TiB2Pt2Rh5 is known to have a room-temperature ML-estimated microhardness of 11 GPa.